formula  symmetry  system  method  remark  result
Ba2TiS4  P2_1/m  F substituting for S (F_S)  ML-r2SCAN+rVV10 with HSE06 band edges  further charges may be stable  (0/+1) CTL above the VBM 2.42 eV
Li6Zn2Ga4FeCu2  P2  -  ML-r2SCAN, from the Fermi surface  -  mean plasma energy ħω_p 3.67 eV
cubic ZrO2(111) contacted by WN(0001), lattice match 3  -  -  ML-r2SCAN+rVV10 with HSE06 band edges  this method failed a lab check  ΦBn 1.25 eV
As2Te3O11  P-1  -  ML-r2SCAN+rVV10  -  hole effective mass 2.72 m_0
Rb3Zr2P5S18  Cc  S antisite on the Rb site (S_Rb)  ML-hybrid DFT (HSE06)  further charges may be stable  (0/+1) CTL above the VBM 1.05 eV
Fm-3m ThSe(100) on Cmcm FeAl6(001)  -  -  ML-r2SCAN+rVV10  this method failed a lab check  ideal work of separation 1.70 J/m2
K2Ba3Te4  Ibam  at 300 K  ML-r2SCAN+rVV10  -  isotopically pure lattice thermal conductivity 1.11 W/(m K)
InAl2P3  Cc  P self-interstitial (P_i)  ML-hybrid DFT (HSE06)  further charges may be stable  (0/+1) CTL above the VBM 1.10 eV